Please note that all values here are machine-learned estimates of the indicated method's results, not actual calculations or measurements. Some random noise has been added.

The entry for one C atom in an interstitial position at the interface between a-Ga2O3 and Si(001) (remark: an idealized interface; a learned potential made the glass) records the surrogate r²SCAN dopant segregation energy (positive if the dopant prefers the semiconductor interior to every interface site) as -0.2 eV.
For reference, the surrogate HSE E_b for neutral defects (positive if bound) for Bi substituting for O paired with Bi substituting for O in tetragonal GeO2 is about -0.4 eV.
The E_bind (positive means attraction) for neutral defects obtained with surrogate HSE for a Zr-for-Si substitution adjacent to interstitial Zr in zinc blende SiGe (F-43m, cubic, ordered alloy phase) is 1.9 eV.
For Br on N's site next to C on N's site in wurtzite GaN (P63mc), we find the surrogate HSE E_bind (energy released on pairing) for neutral pair from neutral constituents to be 3.50 eV.
Applied to Co(0001) bonded to SrO-terminated SrTiO3(001) with B at a dose of 5.3e14 cm^-2 in between (remark: this method failed a lab check: a work of adhesion's change between two substrates), surrogate r2SCAN+rVV10 gives the impurity-modified work of separation as about 2.7 J m⁻².
At the surrogate r2SCAN+rVV10 level, the work of adhesion (energy per area to part the interface into relaxed surfaces, leaving the impurity where the energy is lower) for the interface between In(101) and HfSiO4(101) containing an amount of O equivalent to 0.20 ML (remark: this method failed a lab check: a work of adhesion's change between two substrates) is about 1.39 J m⁻².
Note that the surrogate r²SCAN segregation energy (energy change on moving the dopant from inside the semiconductor to its most stable interface site) for one Al atom in place of a host Ge atom at the boundary between Ge(111) and a film of PtGa2 (fluorite type) (remark: an idealized interface) is about -0.8 eV.
For a nearest-neighbor N_Si–Cr_i pair in silicon-I, the surrogate HSE binding energy (positive if they attract) (between neutral defects) is about 2.1 eV.
For the binding energy Eb (positive means attraction) for neutral defects for S on Te's site next to interstitial N in ZnTe (F-43m), the surrogate HSE value is 0.8 eV.
The association energy (energy cost of separating the pair) for neutral defects obtained with surrogate HSE for the B_Si-C_i complex in zincblende Si0.5Ge0.5 (ordered alloy) is 2.0 eV.
For the relaxed work of adhesion of the Cd(0001)/MoSi2(110) boundary decorated with 7.6 N atoms per square nanometre (remark: this method has passed no lab check, and failed one on pairs that react), surrogate r2SCAN+rVV10 yields 1.1 J m⁻².
Density functional theory with surrogate r²SCAN puts the dopant segregation energy (best interface site relative to the semiconductor interior, negative if the interface is preferred) for the Pt interstitial at the Sr/SiGe(001) interface (remark: an idealized interface) at -3.2 eV.
In the surrogate r²SCAN description of the Hf5Ge3 (Mn5Si3 type)/Si(111) heterointerface hosting a single Ag interstitial (remark: an idealized interface), the interfacial dopant segregation energy is -2.27 eV.
For the association energy (positive = bound) for neutral defects of an interstitial ruthenium atom complexed with zirconium-site carbon (Ru$_{i}$–C$_{Zr}$) in monoclinic ZrO$_2$ (No. 14), surrogate HSE yields 2.9 eV.
Surrogate r2SCAN+rVV10 predicts the relaxed work of separation (impurity left on the energetically preferred surface) for W-terminated WC(0001) coated with Sr(111), with an amount of C equivalent to 1.71 ML at the boundary (remark: this method has passed no lab check, and failed one on pairs that react) to be 3.3 J m⁻².
This section concerns the bismuth–yttrium complex (Bi(Sb)–Y(Ga)) in GaSb-I, whose binding energy (positive if they attract) (between neutral defects) in surrogate HSE is about 0.1 eV.
